Estimates from a network trained on simulations for known or invented materials.

(11-1)-oriented vivianite-type Co3(PO4)2·8H2O surface by ML-RPBE => E_ads(O) from RPBE 2.31 eV